Surrogate-model predictions

With ML-predicted HSE06, we obtain for a complex of a phosphorus atom occupying a hafnium site and tungsten on the hafnium site in monoclinic HfO2 a complex binding energy, P_Hf(+1) + W_Hf(+2) → P_Hf–W_Hf(+3) of 0.39 eV.
With ML-r2SCAN, we obtain for Co_Si + V_Si complex in NiSi (orthorhombic) a migration enthalpy of 1.8 eV.
Calculations on a nearest-neighbor pair of a Cl_C substitution and substitutional boron on the carbon sublattice in C (Fd-3m) with estimated HSE06 yield a binding energy when E_F lies at mid-gap of 2.96 eV.
With ML-estimated HSE06, we obtain for interstitial manganese diffusion in LiTaO3 (R3c) (rhombohedral, charge +2) an activation energy for migration of 1.8 eV.
Calculations on S substituting for O in the first coordination shell of S on the O sublattice in bixbyite In2O3 with ML-HSE06 yield a complex binding energy, S_O(0) + S_O(+2) → S_O–S_O(+2) of 1.04 eV.
With ML-predicted HSE06, we obtain for the Zn_Ge-N_i complex in diamond-cubic Ge (Fd-3m) a pair binding energy at total charge -1 of 1.08 eV.
With ML-estimated HSE06, we obtain for the 1NN complex of Sr substituting for Zr with As at a site normally held by O in monoclinic ZrO2 an energy gain upon As_O(+5) + Sr_Zr(0) → As_O–Sr_Zr(+5) of 2.71 eV.
Calculations on the Ga_C-Mo_Si pair in 3C-SiC (F-43m) with ML-predicted HSE06 yield a binding energy evaluated at mid-gap of 1.68 eV.
Calculations on one Te atom in place of a host S atom as a nearest neighbour of a single Li atom replacing W in tungstenite (WS2) (P63/mmc) with ML-predicted HSE06 (remark: shallow levels aren't counted) yield a 0/-1 thermodynamic level (from VBM) of 0.31 eV.
Calculations on the 1NN complex of the C_i defect with substitutional Se on the P site in zinc-blende GaP (F-43m) with estimated HSE06 yield a binding energy (positive if they attract) (Se_P(+1) + C_i(0) → Se_P–C_i(+1)) of 0.19 eV.
Calculations on a complex of the Pt-on-Ge substitution and a single H interstitial at nearest-neighbour separation in zinc-blende SiGe (an ordered alloy) with ML-predicted HSE06 yield a binding energy for all-neutral constituents of 1.32 eV.
Calculations on migration of interstitial K in SnO2 (P42/mnm) (rutile, charge +1) with surrogate r2SCAN yield an energy barrier for diffusion (excluding formation) of 0.42 eV.
With surrogate HSE06, we obtain for substitutional N on the O sublattice beside Al replacing a Ga atom in β-Ga2O3 (remark: shallow levels aren't counted) a transition level above valence band (+4/+3) of 0.83 eV.
With estimated HSE06, we obtain for the Co_i-Si_i pair in silicon a binding energy (positive if they attract) (Co_i(+1) + Si_i(0) → Co_i–Si_i(+1)) of 1.04 eV.
With ML-estimated HSE06, we obtain for an interstitial Cr atom directly beside the Ni interstitial in molybdenite (MoS2) (P63/mmc) a binding energy associated with Cr_i(0) + Ni_i(0) → Cr_i–Ni_i(0) of 0.32 eV.
Calculations on interstitially diffusing As carrying total charge -1 in WSe2 (bulk 2H) with ML-predicted HSE06 yield a migration energy of 1.11 eV.
With estimated HSE06, we obtain for La at a site normally held by Si adjacent to As on the N sublattice in β-Si3N4 a charge-conserving binding energy for As_N(0) + La_Si(0) → As_N–La_Si(0) of 1.22 eV.
Calculations on K in interstitial configuration, q = +1 in BN (zinc-blende) with ML-estimated r2SCAN yield an activation energy for migration of 1.76 eV.
With surrogate HSE06, we obtain for C on N's site next to interstitial N in wurtzite GaN a binding energy for C_N(+1) + N_i(+3) → C_N–N_i(+4) of 3.56 eV.
Calculations on the C_N substitutional defect as a nearest neighbour of Cl occupying one N site in sinoite (Si2N2O) with ML-predicted HSE06 (remark: shallow levels aren't counted) yield a ε(-1/-3) measured down from the conduction band edge of 0.31 eV.
Calculations on the F interstitial as a nearest neighbour of Sc at a site normally held by Be in wurtzite BeO with surrogate HSE06 (remark: shallow levels aren't counted) yield a position of the +2/+1 level above the VBM of 0.23 eV.
With estimated HSE06, we obtain for a complex of Mg on the Zr site and Sc on the Zr site in zircon, ZrSiO4 an energy gain upon Mg_Zr(-2) + Sc_Zr(-1) → Mg_Zr–Sc_Zr(-3) of -0.59 eV.
Calculations on Ca on Al's site next to interstitial N in rhombohedral LaAlO3 (R-3c) with estimated HSE06 (remark: shallow levels aren't counted) yield a +4/+3 level, VBM-referenced of 0.26 eV.
With ML-predicted HSE06, we obtain for Al on Ti's site next to Si on O's site in anatase TiO2 (remark: shallow levels aren't counted) a ε(+1/-1) measured down from the conduction band edge of 0.42 eV.